Estimates for ideal, clean interfaces

a R-3m RbSmS2(10-14)/F-43m niobium iron antimonide (110) stack was studied in surrogate r2SCAN+rVV10, where its W_sep equals 1.17 J m⁻². Within surrogate r2SCAN+rVV10, a P63/mmc AuSn(0001)/Pm-3m TbMg(100) stack is found to have a W_sep of 3.3 J m⁻². a Pm-3m SrMg(100)/P4/nmm Ta2Se(001) stack was studied in surrogate r2SCAN+rVV10, where its W_sep equals 1.01 J m⁻². a Fm-3m copper(111)/P312 SrGeTeO6(0001) stack was studied in surrogate r2SCAN+rVV10 (remark: this method failed a lab check: work of separation), where its W_sep equals 0.43 J m⁻². Within surrogate r2SCAN+rVV10, a Pm-3m ErMg(111)/Im-3m molybdenum(110) stack is found to have a W_sep of 3.2 J m⁻². a Pnma chrome carbide (101)/Fd-3m germanium(110) stack was studied in surrogate r2SCAN+rVV10 (remark: this method failed a lab check: work of separation), where its W_sep equals 2.91 J m⁻². Within surrogate r2SCAN+rVV10, a Pm-3m PrHg(111)/I41/amd yttrium disilicide (103) stack is found to have a W_sep of 1.98 J m⁻². Within surrogate r2SCAN+rVV10, a C2/m Ni3Sn4(001)/Pna21 bismuth indate (010) stack (remark: this method failed a lab check: work of separation) is found to have a W_sep of 1.2 J m⁻². Within surrogate r2SCAN+rVV10, a Fm-3m cobalt disilicide (110)/Imma BaAg2(112) stack is found to have a W_sep of 2.05 J m⁻². Within surrogate r2SCAN+rVV10, a C2/m Pt3Si(110)/P63/mmc cadmium(0001) stack is found to have a W_sep of 2.22 J m⁻². Within surrogate r2SCAN+rVV10, a Pnnm platinum digermanide (010)/P63/mmc cadmium(10-11) stack is found to have a W_sep of 1.57 J m⁻². the tantalum monoboride (111)–hafnium(0001) interface was studied in surrogate r2SCAN+rVV10 (remark: this method has passed no lab check, and failed one on pairs that react), where its W_sep equals 4.88 J m⁻².